Surrogate-model predictions

Calculations on P63mc ZnO(10-10) on Pmc21 InGaN2(010) [wurtzite (10-10)] with estimated r2SCAN+rVV10 yield an ideal work of separation (W_sep) of 2.9 J/m^2.

With estimated r2SCAN+rVV10, we obtain for HfTe2(0001) covered by WB2(0001) an ideal work of separation (W_sep) of 1.4 J/m^2.

With estimated r2SCAN+rVV10, we obtain for P63/mmc Nb4AlC3(0001) on I4/mmm TaNi2(001) an ideal work of separation (W_sep) of 4.8 J/m^2.

Calculations on ZnSe(110) covered by orthorhombic SrZrO3(001) with estimated r2SCAN+rVV10 yield an ideal work of separation (W_sep) of 1 J/m^2.

Calculations on BaCu4S3(010) covered by Pd(110) with estimated r2SCAN+rVV10 (remark: this method failed a lab check: work of separation) yield an ideal work of separation (W_sep) of 1.9 J/m^2.

With estimated r2SCAN+rVV10, we obtain for Zn(0001) on HfO2(−111) (baddeleyite structure) (remark: this method failed a lab check: a work of adhesion's change between two substrates) a separation work of 0.7 J/m^2.

Calculations on Ga2Te5(100) covered by AgInS2(101) with estimated r2SCAN+rVV10 yield an ideal work of separation (W_sep) of 0.4 J/m^2.

Calculations on Pm-3m TmAu(110) on Pa-3 PdAs2(100) with estimated r2SCAN+rVV10 yield an ideal work of separation (W_sep) of 2.4 J/m^2.

Calculations on Pnma Ru4Si3(001) on P63mc GaN(10-10) with estimated r2SCAN+rVV10 (remark: this method failed a lab check: work of separation) yield an ideal work of separation (W_sep) of 2.4 J/m^2.

With estimated r2SCAN+rVV10, we obtain for CuGaS2(103) covered by WS2(0001) an ideal work of separation (W_sep) of 0.3 J/m^2.

With estimated r2SCAN+rVV10, we obtain for hexagonal CdS(0001)A covered by WB2(0001) (remark: this method failed a lab check: work of separation) an ideal work of separation (W_sep) of 3.4 J/m^2.

Calculations on MnIr(101) covered by Nb4O5(100) with estimated r2SCAN+rVV10 yield an ideal work of separation (W_sep) of 3.2 J/m^2.

Calculations on Sn(110) covered by CuMnAs(100) with estimated r2SCAN+rVV10 yield an ideal work of separation (W_sep) of 1.6 J/m^2.

Calculations on GaAs(111)A covered by trigonal La2O3(01-11) with estimated r2SCAN+rVV10 yield an ideal work of separation (W_sep) of 1.1 J/m^2.

Calculations on Co2AlSi2(01-11) covered by ScSb(100) with estimated r2SCAN+rVV10 yield an ideal work of separation (W_sep) of 1.6 J/m^2.

With estimated r2SCAN+rVV10, we obtain for R3m Sb2TeSe2(0001) on P-3m1 SrMg2N2(10-11) an ideal work of separation (W_sep) of 0.5 J/m^2.

With estimated r2SCAN+rVV10, we obtain for ScNbO4(010) covered by BaAgSb(10-10) an ideal work of separation (W_sep) of 0.6 J/m^2.

Calculations on SiC(100) (F-43m) covered by tetragonal YSi2(101) with estimated r2SCAN+rVV10 (remark: this method failed a lab check: work of separation) yield an ideal work of separation (W_sep) of 4 J/m^2.

With estimated r2SCAN+rVV10, we obtain for LuTaO4(010) covered by WSe2(0001) an ideal work of separation (W_sep) of 0.3 J/m^2.

With estimated r2SCAN+rVV10, we obtain for Th3N4(0001) covered by Cd(0001) (remark: this method failed a lab check: work of separation) an ideal work of separation (W_sep) of 0.7 J/m^2.

With estimated r2SCAN+rVV10, we obtain for KLaO2(0001) covered by Fe(110) (remark: this method failed a lab check: work of separation) an ideal work of separation (W_sep) of 0.5 J/m^2.

Calculations on Ba2ZnN2(110) covered by Ba2ZnBi2(110) with estimated r2SCAN+rVV10 yield an ideal work of separation (W_sep) of 0.6 J/m^2.

With estimated r2SCAN+rVV10, we obtain for CuPd(110) on a Ti-terminated Ti2SC(0001) substrate (remark: this method has passed no lab check, and failed one on pairs that react) a separation work of 4.6 J/m^2.

Calculations on I4/m Ba2CaWO6(110) on I4/mmm SnF4(001) with estimated r2SCAN+rVV10 yield an ideal work of separation (W_sep) of 0.6 J/m^2.

With estimated r2SCAN+rVV10, we obtain for InAs(111)A covered by Ta2Ni(110) (remark: this method failed a lab check: work of separation) an ideal work of separation (W_sep) of 2.9 J/m^2.

Calculations on Ti3AlC2(0001) covered by Zr5Si3(0001) with estimated r2SCAN+rVV10 yield an ideal work of separation (W_sep) of 4 J/m^2.

Calculations on RbCl(100) covered by MgCN2(01-12) with estimated r2SCAN+rVV10 yield an ideal work of separation (W_sep) of 0.3 J/m^2.

Calculations on YN(100) covered by tetragonal HfO2(001) with estimated r2SCAN+rVV10 yield an ideal work of separation (W_sep) of 1.5 J/m^2.

Calculations on BaZnO2(01-12) covered by Ag2F(01-11) with estimated r2SCAN+rVV10 (remark: this method failed a lab check: work of separation) yield an ideal work of separation (W_sep) of 1.2 J/m^2.

Calculations on Fm-3m YH2(111) on F-43m GaSb(110) with estimated r2SCAN+rVV10 (remark: this method failed a lab check: work of separation) yield an ideal work of separation (W_sep) of 1.1 J/m^2.

With estimated r2SCAN+rVV10, we obtain for Zr3Si(100) covered by FeRh(100) an ideal work of separation (W_sep) of 3.7 J/m^2.

Calculations on V2B3(010) covered by Tl(10-10) with estimated r2SCAN+rVV10 yield an ideal work of separation (W_sep) of 2.3 J/m^2.